A fitted model's guesses for real and hypothetical materials.

rubidium lithium aluminum fluoride Rb₂LiAl₃F₁₂ [P1, #1], at 300 K by ML-r²SCAN → isotopically pure lattice thermal conductivity 1.6 W/(m K)
ZnCdS$_2$ [R3m] by ML-r2SCAN+rVV10 → mean lattice thermal conductivity with one isotope of each element at 300 K by the Boltzmann equation in r2SCAN 10 W/(m K)
ULi$_2$Te$_2$O$_{10}$ [C2/m], T/K = 300 by ML-r²SCAN → isotopically pure lattice thermal conductivity 6 W/(m K)
ZnCa$_2$PSb [Cmc2$_1$], T/K = 300 by ML-r2SCAN+rVV10 → isotopically pure lattice thermal conductivity 2.4 W/(m K)
Na$_2$Al$_3$Si$_9$AgO$_{24}$ [P2$_1$/c], temperature: 300 by ML-r²SCAN → mean lattice thermal conductivity with one isotope of each element at 300 K by the Boltzmann equation in r2SCAN 1.5 W/(m K)
In$_2$La$_6$BaAs$_{12}$O$_{31}$ [P2$_1$2$_1$2$_1$], temperature: 300 by ML-r²SCAN → mean lattice thermal conductivity with one isotope of each element at 300 K by the Boltzmann equation in r2SCAN 0.9 W/(m K)
SnZnBaSe$_4$ [P4/nbm], T/K = 300 by ML-r²SCAN → isotopically pure lattice thermal conductivity 2.0 W/(m K)
NaNb3O8 [C2/c], at 300 K by ML-r²SCAN → isotopically pure lattice thermal conductivity 3.0 W/(m K)
BiF$_3$ [R$\bar{3}$c], T/K = 300 by ML-r2SCAN+U → isotopically pure lattice thermal conductivity 1.5 W/(m K)
CsSb3O8 [C2/c], at 300 K by ML-r²SCAN → isotopically pure lattice thermal conductivity 3 W/(m K)
Y$_2$GaN$_3$ [Cm] by ML-r²SCAN → mean lattice thermal conductivity with one isotope of each element at 300 K by the Boltzmann equation in r2SCAN 8 W/(m K)
CoAlO3 [R-3c], at 300 K by ML-r²SCAN → isotopically pure lattice thermal conductivity 55 W/(m K)
BeMg$_8$N$_6$ [P6$_3$/mcm], T/K = 300 by ML-r²SCAN → isotopically pure lattice thermal conductivity 9 W/(m K)
Bi$_2$Te$_3$As$_2$Se$_3$ [P2$_1$/c] by ML-r2SCAN+rVV10 → mean lattice thermal conductivity with one isotope of each element at 300 K by the Boltzmann equation in r2SCAN 0.9 W/(m K)
Hf$_3$Bi$_2$Rb$_2$S$_{10}$ [C2/m] by ML-r2SCAN+rVV10 → mean lattice thermal conductivity with one isotope of each element at 300 K by the Boltzmann equation in r2SCAN 1.4 W/(m K)
W$_3$Cu$_7$Li$_2$Te$_{12}$ [Cmm2], temperature: 300 by ML-r2SCAN+rVV10 → mean lattice thermal conductivity with one isotope of each element at 300 K by the Boltzmann equation in r2SCAN 2.2 W/(m K)